## La3SO2 [P-3m1]
ML-r²SCAN results
reflectance at the dip: 14.7 %

## InPd$_{3}$Y$_{2}$Sb$_{4}$ [P$\bar{4}$m2, No. 115]
ML-r2SCAN+rVV10 results
reflectance at the dip: 49.8 %

## Zr3TiFe4 [P4/mmm]
ML-r²SCAN results
reflectance at the dip: 47.4 %

## La2Co3Ni [R-3m]
ML-r²SCAN results
reflectance at the dip: 54.7 %

## AgPt$_{9}$Zr$_{2}$ [P4/mmm, No. 123]
ML-r²SCAN results
reflectance at the dip: 56.3 %

## Al$_{3}$IrBa$_{3}$Ge$_{2}$ [P$\bar{6}$2m, No. 189]
ML-r²SCAN results
reflectance at the dip: 41.3 %

## ZnAuBiSr [F$\bar{4}$3m, No. 216]
ML-r²SCAN results
reflectance at the dip: 48.3 %

## AlMoRuMn [F$\bar{4}$3m, No. 216]
ML-r²SCAN results
reflectance at the dip: 53.8 %

## Pd5Zn2Si2 [C2/m]
ML-r²SCAN results
reflectance at the dip: 44.7 %

## Y2Cu2Au [P4/mbm]
ML-r²SCAN results
reflectance at the dip: 36.0 %

## MgIr$_{2}$TiLa [I$\bar{4}$m2, No. 119]
ML-r²SCAN results
reflectance at the dip: 49.7 %

## La$_{9}$Sn$_{26}$Ge$_{13}$Pd$_{12}$ [Pca2$_{1}$, No. 29]
ML-r²SCAN results
reflectance at the dip: 53.3 %